Formula	Space group	Method	E(VB) − E(VB−1) [eV]
POF	Pbca	ML-r²SCAN+rVV10	0.023
RbZn(HSeO3)2I	P2/c	ML-r2SCAN	0.004
Cs3Ag2ReF9	P-3m1	ML-r²SCAN+rVV10	0.005
C16H18Cl2B4	P-1	ML-r²SCAN+rVV10	0.034
Ga2GeCl8	C2/m	ML-r²SCAN+rVV10	0.676
MgBi2O4	P21/c	ML-r2SCAN	0.003
C13H22Se2	P21	ML-r²SCAN+rVV10	0.001
Mg7ZnCd3S3O20	P21	ML-r2SCAN	0.002
Cs3Ca2SnCl9	P-3m1	ML-r²SCAN+rVV10	1.746
K2VOF5	I4mm	ML-r2SCAN	0.005
K3Sc(OH)6	R-3c	ML-r2SCAN	0.001
SrInF5	P21/c	ML-r2SCAN	0.000
Al2CdN2Cl2	I4/mmm	ML-r²SCAN+rVV10	0.531
KGeSe	Pbam	ML-r²SCAN+rVV10	0.244
C12H10Br3N2Y	P-1	ML-r²SCAN+rVV10	0.036
CsKZnSn	P21/m	ML-r2SCAN	0.573
AgBr7	P31	ML-r²SCAN+rVV10	0.027
Ca2CoOs2F15	Im-3	ML-r2SCAN	0.005
AcAlNpO6	P312	ML-r2SCAN	0.560
C28H20N6	P-1	ML-r²SCAN+rVV10	0.236
Cs3InSb2	Ibam	ML-r²SCAN+rVV10	0.015
Y2SnS5	P21/c	ML-r2SCAN	0.029
SrMgMo2O8	P31m	ML-r2SCAN	0.003
CsKNa2Ag4Po4	Cmmm	ML-r²SCAN+rVV10	0.010
BaAl2SiS6	C2/c	ML-r²SCAN+rVV10	0.114
AgPSe2	P212121	ML-r²SCAN+rVV10	0.005
C28H40N2	P-1	ML-r²SCAN+rVV10	0.215
Cs4K2SbAs	P-6m2	ML-r²SCAN+rVV10	0.011
Na2MoSeS2	C2/m	ML-r2SCAN	0.401
KCdCl3	P6/m	ML-r²SCAN+rVV10	0.001
FeCoH3F3	Im-3	ML-r2SCAN	0.001
Ca8As5H	I-4	ML-r²SCAN+rVV10	0.007